Surrogate-model predictions

Calculations on the 1NN complex of Si on the Zr sublattice with substitutional Na on the Zr site in monoclinic ZrO2 with ML-estimated HSE06 yield a binding energy when E_F lies at the conduction band's bottom of 0.08 eV.